Neural-network predictions for possibly hypothetical materials (not first-principles results):

Task: estimate the ML-r²SCAN result for amorphous La55Si35Mg10 oxide (remark: a learned potential made the glass).
Answer: formation energy E_f -3.4 eV/atom

Q: What does ML-r²SCAN give for MgSiAlOx glass (Mg:Si:Al = 46:43:11) (remark: a learned potential made the glass)?
A: The formation energy E_f is -3.0 eV/atom.

Q: What does ML-r²SCAN give for SiTaYOx glass (Si:Ta:Y = 70:17:13) (remark: a learned potential made the glass)?
A: The formation energy E_f is -3.0 eV/atom.

Task: estimate the ML-r2SCAN+D3 result for Ga–Si–Te glass (14 at.% Ga, 15 at.% Si and 71 at.% Te) (remark: a learned potential made the glass).
Answer: formation energy E_f -0.1 eV/atom

Q: What does ML-r2SCAN+D3 give for Sb–Te glass (19 at.% Sb and 81 at.% Te) (remark: a learned potential made the glass)?
A: The formation energy E_f is 0.1 eV/atom.

Q: What does ML-r2SCAN+D3 give for Si–Sb–Te–Se glass (8 at.% Si, 28 at.% Sb, 43 at.% Te and 21 at.% Se) (remark: a learned potential made the glass)?
A: The formation energy E_f is -0.1 eV/atom.

Q: What does ML-r²SCAN give for SrSiMgOx glass (Sr:Si:Mg = 61:33:6) (remark: a learned potential made the glass)?
A: The formation energy E_f is -3.2 eV/atom.

Task: estimate the ML-r²SCAN result for Si-Mg-O-N glass (cation ratio Si:Mg = 69:31, N/(N+O) = 0.1) (remark: a learned potential made the glass).
Answer: formation energy E_f -2.7 eV/atom

Task: estimate the ML-r²SCAN result for Y-Si-O-N glass (cation ratio Y:Si = 50:50, N/(N+O) = 0.23) (remark: a learned potential made the glass).
Answer: formation energy E_f -2.9 eV/atom

Task: estimate the ML-r2SCAN+D3 result for amorphous As33Sb11S56 (remark: a learned potential made the glass).
Answer: formation energy E_f -0.1 eV/atom

Q: What does ML-r²SCAN give for amorphous As95Sc5 oxide (remark: a learned potential made the glass)?
A: The formation energy E_f is -1.9 eV/atom.

Task: estimate the ML-r²SCAN result for AlTaSiOx glass (Al:Ta:Si = 49:33:18) (remark: a learned potential made the glass).
Answer: formation energy E_f -3.0 eV/atom

Task: estimate the ML-r2SCAN+D3 result for Ge–Si–Sb–S glass (35 at.% Ge, 16 at.% Si, 13 at.% Sb and 36 at.% S) (remark: a learned potential made the glass).
Answer: formation energy E_f -0.2 eV/atom

Q: What does ML-r²SCAN give for gallium titanium oxide glass (Ti/(Ga+Ti) = 0.08) (remark: a learned potential made the glass)?
A: The formation energy E_f is -2.3 eV/atom.

Q: What does ML-r2SCAN+D3 give for amorphous Ge22Si13Te45Se20 (remark: a learned potential made the glass)?
A: The formation energy E_f is -0.1 eV/atom.

Task: estimate the ML-r²SCAN result for Si-Sc-O-N glass (cation ratio Si:Sc = 69:31, N/(N+O) = 0.06) (remark: a learned potential made the glass).
Answer: formation energy E_f -3.0 eV/atom

Task: estimate the ML-r²SCAN result for amorphous Si51La42Y7 oxynitride with 19% N (remark: a learned potential made the glass).
Answer: formation energy E_f -3.0 eV/atom

Task: estimate the ML-r2SCAN+D3 result for Si–As–S glass (21 at.% Si, 45 at.% As and 34 at.% S) (remark: a learned potential made the glass).
Answer: formation energy E_f -0.2 eV/atom

Task: estimate the ML-r2SCAN+D3 result for Ge–Te–S glass (21 at.% Ge, 17 at.% Te and 62 at.% S) (remark: a learned potential made the glass).
Answer: formation energy E_f -0.1 eV/atom

Task: estimate the ML-r2SCAN+D3 result for Ga–Te–Se glass (14 at.% Ga, 67 at.% Te and 19 at.% Se) (remark: a learned potential made the glass).
Answer: formation energy E_f -0.1 eV/atom

Q: What does ML-r2SCAN+D3 give for Ge–As–Sb–Se glass (12 at.% Ge, 23 at.% As, 14 at.% Sb and 51 at.% Se) (remark: a learned potential made the glass)?
A: The formation energy E_f is -0.1 eV/atom.

Task: estimate the ML-r²SCAN result for Si-Y-O-N glass (cation ratio Si:Y = 70:30, N/(N+O) = 0.27) (remark: a learned potential made the glass).
Answer: formation energy E_f -2.6 eV/atom

Q: What does ML-r²SCAN give for amorphous As74Y21Ta5 oxynitride with 26% N (remark: a learned potential made the glass)?
A: The formation energy E_f is -1.9 eV/atom.

Task: estimate the ML-r2SCAN+D3 result for Si–Sb–Te–Se glass (5 at.% Si, 34 at.% Sb, 8 at.% Te and 53 at.% Se) (remark: a learned potential made the glass).
Answer: formation energy E_f -0.2 eV/atom